Values estimated by a neural network for materials that may not exist (not calculations)

Calculations on Au(111) on Li3PO4(010) (lithiophosphate structure) with ML-r²SCAN+rVV10 with HSE06 band edges yield an n-SBH of 5.2 eV.

Calculations on Pt(111) on CaF2(110) (fluorite structure) with ML-r²SCAN+rVV10 with HSE06 band edges yield an n-SBH of 5.6 eV.

With ML-r²SCAN+rVV10 with HSE06 band edges, we obtain for TiN(001) on La2SiO5(100) (X1 oxyorthosilicate structure) an n-SBH of 1.8 eV.

Calculations on the ThO₂(111) (fluorite type)/Rh(001) interface with ML-r²SCAN+rVV10 with HSE06 band edges yield an n-SBH of 2.8 eV.

With ML-r²SCAN+rVV10 with HSE06 band edges, we obtain for Re(0001) on Ta2O5(110) (B-type pentoxide structure) an n-SBH of 1.6 eV.

With ML-r²SCAN+rVV10 with HSE06 band edges, we obtain for the ThO₂(110) (fluorite type)/Cu(111) interface an n-SBH of 3.3 eV.

Calculations on the Sr-terminated SrHfO₃(101) (orthorhombic perovskite type)/Sb(0001) interface with ML-r²SCAN+rVV10 with HSE06 band edges yield an n-SBH of 3.8 eV.

Calculations on the Ga₂O₃(0001) (corundum structure)/RuAl(110) interface with ML-r²SCAN+rVV10 with HSE06 band edges yield an n-SBH of 1.3 eV.

With ML-r²SCAN+rVV10 with HSE06 band edges, we obtain for Zr(0001) on Hf-ended SrHfO3(101) (orthorhombic perovskite structure) an n-SBH of 1.6 eV.

With ML-r²SCAN+rVV10 with HSE06 band edges, we obtain for Cd(0001) on Li2CO3(001) (zabuyelite structure) an n-SBH of 3.4 eV.

With ML-r²SCAN+rVV10 with HSE06 band edges, we obtain for TiN(001) on HfO2(101) (tetragonal zirconia structure) an n-SBH of 1.6 eV.

With ML-r²SCAN+rVV10 with HSE06 band edges, we obtain for the MgGa₂O₄(001) (spinel type)/Au(111) interface an n-SBH of 2.3 eV.

With ML-r²SCAN+rVV10 with HSE06 band edges, we obtain for Ir(001) on Ta3N5(011) (pseudobrookite structure) an n-SBH of 0.5 eV.

Calculations on the CaCO₃(101̄4) (calcite type)/Pb(111) interface with ML-r²SCAN+rVV10 with HSE06 band edges yield an n-SBH of 3.5 eV.

With ML-r²SCAN+rVV10 with HSE06 band edges, we obtain for the LaInO₃(010) (orthorhombic perovskite type)/Ni(111) interface an n-SBH of 2.0 eV.

With ML-r²SCAN+rVV10 with HSE06 band edges, we obtain for the CaF₂(110) (fluorite type)/NiAl(110) interface an n-SBH of 3.5 eV.

Calculations on the WO₃(1̄01) (monoclinic tungsten trioxide type)/Rh(001) interface with ML-r²SCAN+rVV10 with HSE06 band edges yield an n-SBH of 0.1 eV.

With ML-r²SCAN+rVV10 with HSE06 band edges, we obtain for Os(0001) on Hf-ended SrHfO3(010) (orthorhombic perovskite structure) an n-SBH of 2.7 eV.

Calculations on the Mg-terminated KMgF₃(001) (cubic perovskite type)/Cu₃Au(111) interface with ML-r²SCAN+rVV10 with HSE06 band edges yield an n-SBH of 4.9 eV.

Calculations on the CdF₂(110) (fluorite type)/Ti(0001) interface with ML-r²SCAN+rVV10 with HSE06 band edges yield an n-SBH of 0.1 eV.

With ML-r²SCAN+rVV10 with HSE06 band edges, we obtain for the Sr-terminated SrHfO₃(101) (orthorhombic perovskite type)/Cu(001) interface an n-SBH of 2.4 eV.

Calculations on the YPO₄(100) (zircon type)/RuAl(110) interface with ML-r²SCAN+rVV10 with HSE06 band edges yield an n-SBH of 3.6 eV.

Calculations on the SiO₂(101) (α-cristobalite structure)/CuPd(110) interface with ML-r²SCAN+rVV10 with HSE06 band edges yield an n-SBH of 4.0 eV.

With ML-r²SCAN+rVV10 with HSE06 band edges, we obtain for the TiO₂(001) (anatase structure)/Cu(001) interface an n-SBH of 0.2 eV.

With ML-r²SCAN+rVV10 with HSE06 band edges, we obtain for the Li₂SiO₃(100) (lithium metasilicate type)/Ni(001) interface an n-SBH of 3.0 eV.

Calculations on the Hf-terminated SrHfO₃(010) (orthorhombic perovskite type)/Y(0001) interface with ML-r²SCAN+rVV10 with HSE06 band edges yield an n-SBH of 1.0 eV.

Calculations on the SiO₂(100) (rutile structure)/CuZn(110) interface with ML-r²SCAN+rVV10 with HSE06 band edges yield an n-SBH of 2.4 eV.

Calculations on the ThO₂(111) (fluorite type)/Tl(0001) interface with ML-r²SCAN+rVV10 with HSE06 band edges yield an n-SBH of 2.2 eV.

With ML-r²SCAN+rVV10 with HSE06 band edges, we obtain for the AlF₃(011̄2) (rhombohedral trifluoride type)/Ni(111) interface an n-SBH of 2.2 eV.

Calculations on the GeO₂(101) (rutile structure)/CuAu(101) interface with ML-r²SCAN+rVV10 with HSE06 band edges yield an n-SBH of 0.6 eV.

With ML-r²SCAN+rVV10 with HSE06 band edges, we obtain for the SrMoO₄(112) (scheelite type)/Ta(110) interface an n-SBH of 0.7 eV.

Calculations on the SrF₂(111) (fluorite type)/Cu(111) interface with ML-r²SCAN+rVV10 with HSE06 band edges yield an n-SBH of 3.7 eV.